Learned estimates of DFT results for materials that may not exist.

We ran ML-r²SCAN+U on the (10-14) surface of Ba2Zn3Ni5O10 (R-3m) and found that its VBM depth below vacuum is 3.95 eV. When a (120) slab of AcScSnS₄ (Pmn2₁) is calculated with ML-DFT-r2SCAN, the VBM depth below vacuum is 4.98 eV. We ran ML-r²SCAN+rVV10 on a (104) slab of ordered In₀.₂₅Al₀.₇₅N (I-42m) and found that its VBM depth below vacuum is 5.54 eV. We ran ML-DFT-r2SCAN on the (10-1) surface of Y8AgIn7O24 (P-1) and found that its VBM depth below vacuum is 5.99 eV.